Estimates for ideal, clean interfaces

{"compound": "tetragonal Hf2Ge(211)/hexagonal Tm(0001)", "method": "ML-predicted r2SCAN+rVV10", "interface separation energy [J/m²]": 2.87}
{"compound": "Al(111) on MgTiO3(10−14) (ilmenite structure)", "method": "ML-predicted r2SCAN+rVV10", "remark": "this method failed a lab check: a work of adhesion's change between two substrates", "work of interfacial separation per unit area [J/m²]": 0.91}
{"compound": "tetragonal ZrAl3(001)/cubic RbGeI3(100)", "method": "ML-predicted r2SCAN+rVV10", "remark": "this method failed a lab check: work of separation", "interface separation energy [J/m²]": 0.81}
{"compound": "cubic Co2MnSi(110)/tetragonal BaCu2O2(001)", "method": "ML-predicted r2SCAN+rVV10", "remark": "this method failed a lab check: work of separation", "interface separation energy [J/m²]": 1.57}
{"compound": "orthorhombic SrCaGe(001)/trigonal Pr2O2S(01-11)", "method": "ML-predicted r2SCAN+rVV10", "interface separation energy [J/m²]": 0.7}
{"compound": "orthorhombic ZrSi2(010)/tetragonal Mo2N(100)", "method": "ML-predicted r2SCAN+rVV10", "interface separation energy [J/m²]": 3.35}
{"compound": "hexagonal Ti3Al(0001)/hexagonal Ti(10-10)", "method": "ML-predicted r2SCAN+rVV10", "interface separation energy [J/m²]": 4.2}
{"compound": "P63/mmc Ru(0001) on Imm2 Cu2SnTe3(101)", "method": "ML-predicted r2SCAN+rVV10", "interface separation energy [J/m²]": 2.46}
{"compound": "tetragonal MoSi2(101)/cubic NiAl(110)", "method": "ML-predicted r2SCAN+rVV10", "interface separation energy [J/m²]": 3.53}
{"compound": "RuAl(110) on LaPO4(010) (monazite structure)", "method": "ML-predicted r2SCAN+rVV10", "remark": "this method failed a lab check: a work of adhesion's change between two substrates", "work of interfacial separation per unit area [J/m²]": 0.71}
{"compound": "cubic NiAl(110)/cubic CuS2(110)", "method": "ML-predicted r2SCAN+rVV10", "interface separation energy [J/m²]": 1.86}
{"compound": "orthorhombic PdSi(101)/cubic Co2MnAl(111)", "method": "ML-predicted r2SCAN+rVV10", "interface separation energy [J/m²]": 3.82}
{"compound": "orthorhombic Ag2GeO3(011)/tetragonal MgF2(100)", "method": "ML-predicted r2SCAN+rVV10", "interface separation energy [J/m²]": 0.79}
{"compound": "cubic Ta3Al2C(100)/tetragonal HfH2(112)", "method": "ML-predicted r2SCAN+rVV10", "interface separation energy [J/m²]": 3.49}
{"compound": "C49-structured HfSi2(101)/Ag(001) interface", "method": "ML-predicted r2SCAN+rVV10", "remark": "this method has passed no lab check, and failed one on pairs that react", "work of interfacial separation per unit area [J/m²]": 1.97}
{"compound": "hexagonal Zr(0001)/rhombohedral RbNdS2(0001)", "method": "ML-predicted r2SCAN+rVV10", "remark": "this method failed a lab check: work of separation", "interface separation energy [J/m²]": 0.3}
{"compound": "monoclinic SrBiO3(010)/monoclinic TiS3(001)", "method": "ML-predicted r2SCAN+rVV10", "interface separation energy [J/m²]": 0.9}
{"compound": "cubic Nb(110)/orthorhombic Zr3AlN(021)", "method": "ML-predicted r2SCAN+rVV10", "interface separation energy [J/m²]": 4.03}
{"compound": "orthorhombic perovskite-structured LaScO3(001)/Ce(001) interface", "method": "ML-predicted r2SCAN+rVV10", "remark": "this method failed a lab check: a work of adhesion's change between two substrates", "work of interfacial separation per unit area [J/m²]": 1.71}
{"compound": "C2/m Hf2Te(100) on I-42d SiO2(110)", "method": "ML-predicted r2SCAN+rVV10", "remark": "this method failed a lab check: work of separation", "interface separation energy [J/m²]": 1.84}
{"compound": "hexagonal Co(0001)/hexagonal SrAg5(10-10)", "method": "ML-predicted r2SCAN+rVV10", "interface separation energy [J/m²]": 2.25}
{"compound": "orthorhombic W2C(010)/orthorhombic ScSi(001)", "method": "ML-predicted r2SCAN+rVV10", "interface separation energy [J/m²]": 3.4}
{"compound": "Fm-3m InTe(111) on C2/m Ni3Sn4(001)", "method": "ML-predicted r2SCAN+rVV10", "interface separation energy [J/m²]": 1.3}
{"compound": "P63/mmc Mg(0001) on Pm-3m HoTl(100)", "method": "ML-predicted r2SCAN+rVV10", "interface separation energy [J/m²]": 1.65}
{"compound": "I-4 Zr3Te(100) on I-42d SiO2(001)", "method": "ML-predicted r2SCAN+rVV10", "remark": "this method failed a lab check: work of separation", "interface separation energy [J/m²]": 2.26}
{"compound": "cubic Mo3Ge(100)/hexagonal YSi2(11-20)", "method": "ML-predicted r2SCAN+rVV10", "interface separation energy [J/m²]": 3.19}
{"compound": "InSe(0001) [P63/mmc]/orthorhombic Sr3GeO(100)", "method": "ML-predicted r2SCAN+rVV10", "interface separation energy [J/m²]": 0.78}
{"compound": "cubic VRh3(100)/cubic SrS(100)", "method": "ML-predicted r2SCAN+rVV10", "remark": "this method failed a lab check: work of separation", "interface separation energy [J/m²]": 1.4}
{"compound": "cubic Bi2Ru2O7(111)/tetragonal Co2B(110)", "method": "ML-predicted r2SCAN+rVV10", "interface separation energy [J/m²]": 2.91}
{"compound": "hexagonal WC(10-11)/orthorhombic TiSi(110)", "method": "ML-predicted r2SCAN+rVV10", "interface separation energy [J/m²]": 4.04}
{"compound": "Fd-3m ZnAl2S4(110) on Pnma P2O5(100)", "method": "ML-predicted r2SCAN+rVV10", "interface separation energy [J/m²]": 0.28}
{"compound": "tetragonal Zr2Ni(110)/cubic ZrRu(111)", "method": "ML-predicted r2SCAN+rVV10", "interface separation energy [J/m²]": 4.29}